solid solution of lanthanum in molybdenum at a temperature of 550 K | ML-r2SCAN meta-GGA | grain boundary segregation free energy: -2.16 eV
Ca2Ag5Zn2 (P4/mmm), Zn and Ag on each other's sites, charge: 0 | ML-r2SCAN meta-GGA | energy cost of swapping two nearby atoms: 0.04 eV
AlN (0001)A with a Pd (111) overlayer, fit 2 | ML-r2SCAN+rVV10 with HSE06 band edges (remark: this method failed a lab check) | Schottky barrier height for electrons: 3.39 eV
CaO (100)/LaCuO2 (01-12) stack | ML-r2SCAN+rVV10 with HSE06 band edges | barrier height for holes going from the film to the substrate: -0.55 eV
manganese metal (Im-3m), Ag in dilute solid solution | ML-r2SCAN meta-GGA | solution energy relative to the elemental solute: 0.66 eV
AlN (10-10) covered by CrB | ML-r2SCAN meta-GGA | interfacial energy: 3.56 J m-2
SiO2 covered by Sc3Mo | ML-r2SCAN meta-GGA (remark: a learned potential made the glass; this method failed a lab check) | effective work function (EWF): 3.29 eV
YScCu17 intermetallic (R3m) | ML-r2SCAN meta-GGA | formation energy: -0.09 eV/atom
LiSm2YTe5 (Fddd), (011) surface | ML-r2SCAN meta-GGA (remark: 4f levels left out) | IP: 5.25 eV
tristrontium tungstate (P1) | ML-r2SCAN+U+rVV10 | bulk modulus: 113 GPa
calcium gold palladium silicide CaAuPd2Si (R-3m) | ML-r2SCAN meta-GGA | plasma energy: 5.16 eV
NaSbO3 (R-3) | ML-r2SCAN+rVV10 | isotopically pure average lattice thermal conductivity at 300 K (r2SCAN, BTE): 9.6 W/mK
Sc4AuSeO2 (I-4m2) | ML-r2SCAN meta-GGA | bulk modulus: 117 GPa
Cu (110)/WS2 monolayer junction | ML-r2SCAN+rVV10 | work per unit area to rigidly separate the interface: 0.97 J m-2
silver bismuth tungsten oxide Ag2Bi2WO7 (Cc), (11-1) facet | ML-r2SCAN meta-GGA | IP: 5.35 eV
bismuth vanadium tungsten oxide Bi7V8WO32 (P1) | ML-HSE06 hybrid DFT | formation energy: -1.97 eV/atom